In0.25Ga0.75As/CdS on In0.625Al0.375As(001) / ML-HSE06 with spin–orbit coupling (remark: this method failed a lab check) / barrier height for holes going from the first layer to the second layer: 1.4 eV
In0.3125Ga0.6875As0.75Sb0.25/Zn0.625Mg0.375Se0.75Te0.25 on Zn0.125Cd0.875Se(001) / ML-HSE06 with spin–orbit coupling (remark: this method failed a lab check) / barrier height for holes going from the first layer to the second layer: 1.0 eV
Ge–GaAs0.75Sb0.25 heterointerface, pseudomorphic on In0.625Al0.375As(001) / ML-HSE06 with spin–orbit coupling (remark: this method failed a lab check) / barrier height for holes going from the first layer to the second layer: 0.4 eV
Si0.375Ge0.625–In0.25Al0.75As0.875Sb0.125 heterointerface, pseudomorphic on Si0.25Ge0.75(001) / ML-HSE06 with spin–orbit coupling (remark: this method failed a lab check) / barrier height for holes going from the first layer to the second layer: 0.3 eV
GaAs0.4375P0.5625–Al0.5625Ga0.4375As0.5625P0.4375 heterointerface, pseudomorphic on GaAs(001) / ML-HSE06 with spin–orbit coupling (remark: this method failed a lab check) / barrier height for holes going from the first layer to the second layer: 0.3 eV
MgTe–MgS0.375Te0.625 heterointerface, pseudomorphic on CdTe(001) / ML-HSE06 with spin–orbit coupling (remark: this method failed a lab check) / barrier height for holes going from the first layer to the second layer: 0.0 eV
CdSe/Al0.4375Ga0.5625As on InAs(110) / ML-HSE06 with spin–orbit coupling (remark: this method failed a lab check) / barrier height for holes going from the first layer to the second layer: -0.9 eV
In0.1875Al0.8125As0.125Sb0.875/InAs on InAs(110) / ML-HSE06 with spin–orbit coupling (remark: this method failed a lab check) / barrier height for holes going from the first layer to the second layer: 0.3 eV
ZnS0.625Te0.375–ZnS0.375Se0.625 heterointerface, pseudomorphic on GaAs(110) / ML-HSE06 with spin–orbit coupling (remark: this method failed a lab check) / barrier height for holes going from the first layer to the second layer: 0.6 eV
In0.3125Al0.1875Ga0.5As0.625P0.375–GaAs heterointerface, pseudomorphic on InP(001) / ML-HSE06 with spin–orbit coupling (remark: this method failed a lab check) / barrier height for holes going from the first layer to the second layer: -0.3 eV
ZnSe0.1875Te0.8125–Hg0.25Zn0.75Te heterointerface, pseudomorphic on InP(110) / ML-HSE06 with spin–orbit coupling (remark: this method failed a lab check) / barrier height for holes going from the first layer to the second layer: -0.4 eV
Ge0.96875Sn0.03125–Si0.8125Ge0.1875 heterointerface, pseudomorphic on Ge(001) / ML-HSE06 with spin–orbit coupling (remark: this method failed a lab check) / barrier height for holes going from the first layer to the second layer: 0.5 eV
In0.0625Al0.9375P–AlAs0.1875P0.8125 heterointerface, pseudomorphic on Al0.8125Ga0.1875P(001) / ML-HSE06 with spin–orbit coupling (remark: this method failed a lab check) / barrier height for holes going from the first layer to the second layer: -0.1 eV
In0.3125Al0.6875As0.8125Sb0.1875–In0.4375Al0.5625As heterointerface, pseudomorphic on In0.625Ga0.375P(001) / ML-HSE06 with spin–orbit coupling (remark: this method failed a lab check) / barrier height for holes going from the first layer to the second layer: 0.3 eV
In0.875Ga0.125As–In0.75Al0.1875Ga0.0625P heterointerface, pseudomorphic on InP(110) / ML-HSE06 with spin–orbit coupling (remark: this method failed a lab check) / barrier height for holes going from the first layer to the second layer: 0.6 eV
In0.375Al0.4375Ga0.1875As–In0.625Al0.375As heterointerface, pseudomorphic on InAs0.25P0.75(001) / ML-HSE06 with spin–orbit coupling (remark: this method failed a lab check) / barrier height for holes going from the first layer to the second layer: 0.0 eV
MgS0.375Se0.625–In0.5Al0.5As heterointerface, pseudomorphic on InP(001) / ML-HSE06 with spin–orbit coupling (remark: this method failed a lab check) / barrier height for holes going from the first layer to the second layer: -1.7 eV
In0.125Al0.8125Ga0.0625N/In0.25Ga0.75N on GaN(10−10) / ML-HSE06 with spin–orbit coupling (remark: this method failed a lab check) / barrier height for holes going from the first layer to the second layer: -0.6 eV
CdTe–Cd0.5Mg0.5Te heterointerface, pseudomorphic on In0.75Al0.25Sb(110) / ML-HSE06 with spin–orbit coupling (remark: this method failed a lab check) / barrier height for holes going from the first layer to the second layer: 0.4 eV
Ge0.875Sn0.125–ZnSe heterointerface, pseudomorphic on Si0.59Ge0.41(001) / ML-HSE06 with spin–orbit coupling (remark: this method failed a lab check) / barrier height for holes going from the first layer to the second layer: 1.8 eV
Si0.5Ge0.5–Si0.28125Ge0.71875 heterointerface, pseudomorphic on Si0.5Ge0.5(110) / ML-HSE06 with spin–orbit coupling (remark: this method failed a lab check) / barrier height for holes going from the first layer to the second layer: -0.2 eV
Hg0.5625Zn0.1875Cd0.25S0.75Se0.25/AlSb on InAs(001) / ML-HSE06 with spin–orbit coupling (remark: this method failed a lab check) / barrier height for holes going from the first layer to the second layer: -0.8 eV
GaP0.5625Sb0.4375–Al0.9375Ga0.0625As0.75P0.25 heterointerface, pseudomorphic on InP(001) / ML-HSE06 with spin–orbit coupling (remark: this method failed a lab check) / barrier height for holes going from the first layer to the second layer: 0.7 eV
GaAs0.375Sb0.625–In0.1875Al0.25Ga0.5625Sb heterointerface, pseudomorphic on AlAs0.375Sb0.625(001) / ML-HSE06 with spin–orbit coupling (remark: this method failed a lab check) / barrier height for holes going from the first layer to the second layer: -0.2 eV